formula, functional, electron barrier height [eV]
interface between Al(111) and ZnWO4(010), ML-r2SCAN+rVV10 with HSE06 band edges, 0.28
interface between Pb(001) and Li2CO3(001), ML-r2SCAN+rVV10 with HSE06 band edges, 3.48
Co(0001) on GaN(10−10) (wurtzite structure), ML-r2SCAN+rVV10 with HSE06 band edges, 1.33
interface between CuPd(110) and GaPO4(01−12), ML-r2SCAN+rVV10 with HSE06 band edges, 2.72